Values estimated by a neural network (not first-principles results).

compound & symmetry & case & theory & remark & formation energy with Fermi level in mid gap [eV] \\
\hline
monoclinic HfSe$_{3}$Tl$_{2}$ & P2$_{1}$/m, no. 11 & point defect $\mathrm{Cu_{i}}$, at the chemical potential limit most favorable to the defect & ML-r2SCAN+rVV10 with HSE06 band edges & further charges may be stable & 0.76 \\
triclinic C$_{21}$H$_{18}$O$_{7}$ & P1, no. 1 & point defect $\mathrm{V_{O}}$, at the chemical potential limit most favorable to the defect & ML-r2SCAN with HSE06 band edges & further charges may be stable & 0.69 \\
triclinic K$_{4}$O$_{5}$W & P-1, no. 2 & point defect $\mathrm{K_{i}}$, at the chemical potential limit most favorable to the defect & ML-r2SCAN with HSE06 band edges & further charges may be stable & 0.31 \\
monoclinic As$_{2}$MgO$_{8}$Zn$_{2}$ & P2$_{1}$/c, no. 14 & point defect $\mathrm{Li_{Mg}}$, at the chemical potential limit most favorable to the defect & ML-r2SCAN with HSE06 band edges & further charges may be stable & 1.00 \\